Machine-learning estimates (not first-principles results)

We ran ML-DFT (r2SCAN) on Rb4Tl2Ga4ReF22 [Amm2] (remark: without LO-TO splitting) and found that its highest-frequency Γ mode without LO–TO splitting is 628 cm⁻¹.

We ran ML-r2SCAN+rVV10 on AgMg(110) on ZnF2(110) (rutile structure) (remark: this method failed a lab check) and found that its work of separation (WoS) is 1.15 J m⁻².

We ran ML-DFT (r2SCAN) on Hf<sub>6</sub>CrSb<sub>2</sub> [P-62m, #189] and found that its formation energy is -0.35 eV per atom.

We ran ML-DFT (r2SCAN) on Y<sub>3</sub>Cu<sub>3</sub>Si [C2/m, #12] and found that its intraband plasma frequency is 2.56 eV.

We ran ML-r2SCAN with HSE06 band edges on a N-on-O substitution (N<sub>O</sub>) in CaGeO<sub>3</sub> [Pnma, #62] (remark: further charges may be stable) and found that its ε(+/0) − E<sub>v</sub> is 1.41 eV.

When an Al<sub>3</sub>LuTe<sub>6</sub>(11-20) slab [P-31c, #163] is calculated with ML-r2SCAN+rVV10, the IP is 5.70 eV.

We ran ML-DFT (r2SCAN) on LiGaGe<sub>2</sub>N<sub>4</sub> [I-4, #82] and found that its electronic dielectric permittivity ε<sub>el</sub> (r2SCAN meta-GGA) is 5.11.

We ran ML-DFT (r2SCAN) on a-Mo–W (75 at.% Mo and 25 at.% W) (remark: a learned potential made the glass; the modulus is about 15% above a fully relaxed glass's) and found that its Young's modulus is 185 GPa.

We ran ML-DFT (r2SCAN) on a neutral vacant Mo site (Va<sub>Mo</sub>) in Mo<sub>3</sub>Fe<sub>2</sub>ZnC [Fd-3m, #227] (under molybdenum-rich conditions) and found that its E<sub>form</sub> is 2.49 eV.

When a Pd<sub>5</sub>Mg<sub>2</sub>Sb(114) slab [I4/mmm, #139] is calculated with ML-RPBE, the O adsorption energy (RPBE) is 0.73 eV.

We ran ML-r2SCAN+rVV10 on double-layer NaAuI<sub>4</sub> (remark: this method failed a lab check) and found that its interlayer separation energy is 0.240 J m⁻².

We ran ML-hybrid DFT (HSE06) on Cr on Mg's site in Mg2SbN3 [Cmc21] (remark: further charges may be stable) and found that its ε(+/0) − E<sub>v</sub> is 2.36 eV.

When a hexagonal Hf<sub>2</sub>S(10-10)/kesterite Cu<sub>2</sub>ZnGeTe<sub>4</sub>(100) Schottky contact is calculated with ML-r2SCAN+rVV10 with HSE06 band edges (remark: this method failed a lab check), the n-type Schottky barrier height is 0.29 eV.

We ran ML-DFT (r2SCAN) on Li<sub>15</sub>Mg<sub>4</sub>Al<sub>7</sub>Sn<sub>4</sub>O<sub>30</sub> [P1, #1] and found that its formation energy is -2.55 eV per atom.

We ran ML-r2SCAN+rVV10 on a neutral vacant S site (Va<sub>S</sub>) in Sr<sub>5</sub>Al<sub>6</sub>CuTe<sub>4</sub>AuS<sub>11</sub> [P1, #1] (under sulfur-rich conditions) and found that its E<sub>form</sub> is 2.89 eV.

When R-3m TlSbTe2(0001) on P63mc PbI2(0001) [4H polytype] is calculated with ML-r2SCAN+rVV10 (remark: this method failed a lab check), the work of interfacial separation is 0.20 J m⁻².

When Bi2CuInO6 [P2/c] is calculated with ML-r2SCAN+rVV10, the electron effective mass is 3.0 m_e.

When the In<sub>0.5</sub>Al<sub>0.1875</sub>Ga<sub>0.3125</sub>Sb–AlSb heterointerface on a (001) In<sub>0.5625</sub>Ga<sub>0.4375</sub>Sb substrate is calculated with ML-HSE06 with spin–orbit coupling (remark: this method failed a lab check), the valence band discontinuity ΔE<sub>v</sub> (positive if higher in the first layer) is 0.26 eV.

When non-crystalline Hf<sub>0.44</sub>Y<sub>0.28</sub>Al<sub>0.28</sub>O<sub>1.72</sub> is calculated with ML-r2SCAN+rVV10 (remark: a learned potential made the glass), the energy of formation is -3.65 eV per atom.

We ran ML-HSE06 with spin–orbit coupling on the GaAs<sub>0.25</sub>P<sub>0.75</sub>–GaP heterointerface on a (001) InP substrate (remark: this method failed a lab check) and found that its valence band discontinuity ΔE<sub>v</sub> (positive if higher in the first layer) is 0.07 eV.

When a Ba<sub>10</sub>ZnSi<sub>3</sub>Pt<sub>3</sub>Au(11-20) slab [R3m, #160] is calculated with ML-r2SCAN+rVV10, the specific surface energy is 0.51 J m⁻².

We ran ML-r2SCAN+rVV10 on Tl<sub>2</sub>AcCl<sub>5</sub> [Pnma, #62] and found that its predicted VBM–CBM gap is 4.07 eV.

When Cs<sub>2</sub>Sn(OH)<sub>6</sub> [R-3, #148] is calculated with ML-DFT (r2SCAN), the electron effective mass is 0.44 m_e.

When double-layer AsI<sub>3</sub> is calculated with ML-r2SCAN+rVV10 (remark: this method failed a lab check), the interlayer separation energy is 0.209 J m⁻².